Machine-learning estimates for possibly hypothetical materials.

[an ML model of a learned potential] amorphous Ge21Sb15S64: ρ = 3.06 g/cm3
[an ML model of a learned potential] amorphous Si0.83Ti0.17O1.263N0.491: ρ = 2.67 g/cm3
[an ML model of a learned potential] amorphous 63.7MgO·25Al2O3·11.2SnO2: ρ = 3.18 g/cm3
[an ML model of a learned potential] amorphous Si0.91Ta0.09O1.698N0.232: ρ = 2.82 g/cm3
[an ML model of a learned potential] amorphous Ge6Si9Te26Se59: ρ = 4.31 g/cm3
[an ML model of a learned potential] amorphous As57Al29Ta14 oxynitride with 27% N: ρ = 4.50 g/cm3
[an ML model of a learned potential] amorphous 62MgO·33TiO2·5SiO2: ρ = 3.57 g/cm3
[an ML model of a learned potential] amorphous 87.2SiO2·6.4Y2O3·6.4SrO: ρ = 2.65 g/cm3
[an ML model of a learned potential] amorphous Ge7Se93: ρ = 4.02 g/cm3
[an ML model of a learned potential] amorphous Ta0.62Ge0.33Sc0.05O1.339N0.63: ρ = 6.09 g/cm3
[an ML model of a learned potential] amorphous Si43Al29Y28 oxynitride with 6% N: ρ = 3.37 g/cm3
[an ML model of a learned potential] amorphous Ga12Ge56S32: ρ = 4.16 g/cm3